In place of calculations or measurements, all entries below give a machine-learned model's estimate of what the named method would yield. Some random noise has been added.

The value we adopt for the estimated HSE06 binding energy (positive if they attract) (between neutral defects) of F on C's site next to Se on C's site in 3C-SiC (F-43m) is 1.2 eV.
Turning to the Re(0001)/HfO₂(101) (tetragonal zirconia type) stack with a sheet density of 1.1e15 O atoms per cm² between the layers (remark: this method failed a lab check: a work of adhesion's change between two substrates), the estimated r²SCAN+rVV10 work of separation after relaxation amounts to 1.0 J m⁻².
The predicted relaxed work of separation (cost per unit area of detaching the film, with the impurity on the more favourable face) for Pd(111) on tugarinovite-type MoO₂(1̄01) with 6.2 atoms of H per square nanometre between them (remark: not checked against measurements), using estimated r2SCAN, is 0.30 J m⁻².
The estimated HSE06 result for the binding energy (cost of moving the two defects far apart, all species neutral) of an added Pt atom on top of the layer adjacent to one Ni atom adsorbed on the sheet in MoSe₂ monolayer is 1.3 eV.
System: a complex of S at the O position and the Sc interstitial in C-type yttrium oxide; functional: estimated HSE06; pairing energy (neutral pair from neutral constituents, positive = bound): 0.0 eV.
If you need the binding energy (positive = bound) for neutral defects for interstitial Pd next to interstitial S in 2H-MoS2 (P63/mmc), estimated HSE06 gives 0.7 eV.
With estimated HSE06, the binding energy (positive if they attract) (between neutral defects) for the Li_Ge–Co_i complex in rutile germania (No. 136) is 6.22 eV.
For the complex formed by bromine incorporated on the sulfur sublattice and the ruthenium interstitial in molybdenite (molybdenum disulphide) (No. 194), we find the estimated HSE06 binding energy (positive if they attract) (between neutral defects) to be about -0.30 eV.
At the estimated r2SCAN level, the interfacial dopant segregation energy for an interface between HfSi₂ and SiGe(001) containing Nb at an interstitial site (remark: an idealized interface) is -3.0 eV.
We report the estimated HSE06 binding energy of the complex for neutral pair from neutral constituents (positive means attraction) for an antimony atom occupying a fluorine lattice site paired with a silicon atom occupying a fluorine lattice site (Sb_F–Si_F) in fluorite CaF2 as 1.7 eV.
